Machine-learning estimates, not calculations

Crystal	Theory	Remark	Ideal work of separation [J/m2]
hexagonal hafnium(10$\bar{1}$0)/cubic ScPdSb(110)	ML-estimated r2SCAN+rVV10	this method failed a lab check: work of separation	2.65